## MgCaGeSO5 (No. 3), Ga dopant on a Ge site
an ML model of the study of a defect (r2SCAN, against HSE06's band edges) results
remark: further charges may be stable
defect's formation energy in mid-gap, under the growth that favours it: 0.96 eV

## RuIr3Mn2O8 (No. 13), N dopant on an O site
ML-HSE06 hybrid DFT results
remark: further charges may be stable
transition level above valence band (0/-1): 0.60 eV

## (110)-oriented Ni2HoB2 surface (No. 15)
ML-r2SCAN meta-GGA results
surface energy: 2.03 J/m2

## Co57Nb28Si15 amorphous alloy (at.%)
ML-r2SCAN meta-GGA results
remark: a learned potential made the glass; the modulus is about 15% above a fully relaxed glass's
Young's modulus: 173 GPa